Q: What does ML-DFT (r2SCAN) give for V3CuGe2Ru2 (No. 225)?
A: The average volume per atom is 13.5 Å^3/atom.

Q: What does ML-r2SCAN+rVV10 give for C13H9CoTaO5 (C2/c)?
A: The average volume per atom is 10.4 Å^3/atom.

Task: estimate the ML-DFT (r2SCAN) result for AcMgV3CuO10 (No. 2).
Answer: average volume per atom 13.2 Å^3/atom

Task: estimate the ML-DFT (r2SCAN) result for ScSi6Ir (P-3).
Answer: average volume per atom 17.4 Å^3/atom